# Learned estimates of DFT results

Task: estimate the ML-DFT (r2SCAN) result for Co and Hf on each other's sites in HfCo2 (space group Fd-3m) (charge: 0).
Answer: energy cost of swapping two nearby atoms 1.7 eV

Q: What does ML-DFT (r2SCAN) give for the (Ge_Se + Se_Ge) defect complex in GeOSe (space group P-4) (charge: 0)?
A: The energy cost of swapping two nearby atoms is 4.1 eV.